Machine-learning estimates, not calculations

According to ML-predicted r²SCAN+rVV10, FeAl3Si2(001) (Pbcn) on a Nb3Te(100) (Pm-3n) substrate has a separation work of 3.49 J m-2.
According to ML-predicted r²SCAN+rVV10, La3TaO7(100) (Cmcm) on a Cu2HgGeS4(001) (I-42m) substrate has a separation work of 1 J m-2.
At the ML-predicted r²SCAN+rVV10 level, Cu15Si4(110) (I-43d) on a Ca(110) (Fm-3m) substrate shows a separation work of 2.29 J m-2.
At the ML-predicted r²SCAN+rVV10 level, P4/mmm TiAlN2(001) [rock salt (100)] on I4/mmm MoSi2(001) shows a separation work of 2.51 J m-2.
According to ML-predicted r²SCAN+rVV10, PtSi(011) (Pnma) on a FePt(100) (P4/mmm) substrate has a separation work of 3.44 J m-2.
At the ML-predicted r²SCAN+rVV10 level, KMgF3(100) (Pm-3m) on a CaF2(110) (Fm-3m) substrate shows a separation work of 0.84 J m-2.
According to ML-predicted r²SCAN+rVV10, Ti2InN(0001) (P63/mmc) on a Hf2S(0001) (P63/mmc) substrate has a separation work of 4.09 J m-2.
At the ML-predicted r²SCAN+rVV10 level, V2GaC(0001) (P63/mmc) on a VH2(110) (Fm-3m) substrate shows a separation work of 4.01 J m-2.
According to ML-predicted r²SCAN+rVV10, Ru(0001) (P63/mmc) on a Ti(10-11) (P63/mmc) substrate has a separation work of 5.49 J m-2.
According to ML-predicted r²SCAN+rVV10, Pr2O2Se(0001) (P-3m1) on a CaF2(111) (Fm-3m) substrate has a separation work of 1.31 J m-2.
At the ML-predicted r²SCAN+rVV10 level, P4/mbm Mo3B2(100) on I-42d CuInTe2(001) (remark: this method failed a lab check: work of separation) shows a separation work of 2.67 J m-2.
At the ML-predicted r²SCAN+rVV10 level, ZnO(0001)B (P63mc) on a LaInO3(110) (Pnma) substrate shows a separation work of 1.45 J m-2.
At the ML-predicted r²SCAN+rVV10 level, P4/nmm PbBrF(001) on F-43m GaAs(110) shows a separation work of 0.19 J m-2.
According to ML-predicted r²SCAN+rVV10, Sb2Se3(100) (Pnma) on a SrZrO3(001) (Pnma) substrate has a separation work of 0.57 J m-2.
At the ML-predicted r²SCAN+rVV10 level, SrTl(111) (Pm-3m) on a Zr3O(0001) (R-3c) substrate shows a separation work of 2.33 J m-2.
According to ML-predicted r²SCAN+rVV10, LaRu2(100) (Fd-3m) on a Ge(100) (Fd-3m) substrate (remark: this method failed a lab check: work of separation) has a separation work of 2.93 J m-2.
According to ML-predicted r²SCAN+rVV10, LaOCl(001) (P4/nmm) on an AgIn5Se8(001) (P-42m) substrate has a separation work of 0.41 J m-2.
According to ML-predicted r²SCAN+rVV10, ZrMo2(111) (Fd-3m) on an Ag(111) (Fm-3m) substrate has a separation work of 3.03 J m-2.
According to ML-predicted r²SCAN+rVV10, Mo2GaC(0001) (P63/mmc) on a CuGaS2(101) (I-42d) substrate (remark: this method failed a lab check: work of separation) has a separation work of 2.63 J m-2.
At the ML-predicted r²SCAN+rVV10 level, R-3m Ge4As2Te7(0001) on F-43m BeS(110) shows a separation work of 0.26 J m-2.
At the ML-predicted r²SCAN+rVV10 level, Ti3AlN(110) (Pm-3m) on a LaInO3(100) (Pnma) substrate (remark: this method failed a lab check: work of separation) shows a separation work of 3.65 J m-2.
According to ML-predicted r²SCAN+rVV10, Fm-3m Rb2PbCl6(111) on P-3m1 Pd3P2S8(0001) has a separation work of 0.1 J m-2.
At the ML-predicted r²SCAN+rVV10 level, MgAu(110) (Pm-3m) on a GeSe(100) (Pnma) substrate (remark: this method failed a lab check: work of separation) shows a separation work of 0.9 J m-2.
According to ML-predicted r²SCAN+rVV10, ThP(100) (Fm-3m) on a LaSb(100) (Fm-3m) substrate has a separation work of 0.93 J m-2.
According to ML-predicted r²SCAN+rVV10, TiS3(001) (P21/m) on an AlSb(110) (F-43m) substrate has a separation work of 0.39 J m-2.
At the ML-predicted r²SCAN+rVV10 level, F-43m TiCoSb(110) on R-3m CuGaO2(11-20) shows a separation work of 1.63 J m-2.
At the ML-predicted r²SCAN+rVV10 level, P42/mnm MnO2(101) on P42/mnm TiO2(101) shows a separation work of 3.06 J m-2.
According to ML-predicted r²SCAN+rVV10, ZrSi(001) (Cmcm) on a Ta2N(10-10) (P-31m) substrate has a separation work of 3.46 J m-2.
At the ML-predicted r²SCAN+rVV10 level, P63/mmc Cd(0001) on P63/mmc Ti(10-11) shows a separation work of 2.74 J m-2.
At the ML-predicted r²SCAN+rVV10 level, Pm-3m LaZn(110) on C2/m Pt3Si(110) shows a separation work of 3.36 J m-2.
At the ML-predicted r²SCAN+rVV10 level, TaB(001) (Cmcm) on a Sr4As2O(001) (I4/mmm) substrate (remark: this method failed a lab check: work of separation) shows a separation work of 1.21 J m-2.
According to ML-predicted r²SCAN+rVV10, Cu3Al(001) (Pmmn) on a CoSn2(100) (I4/mcm) substrate has a separation work of 2.08 J m-2.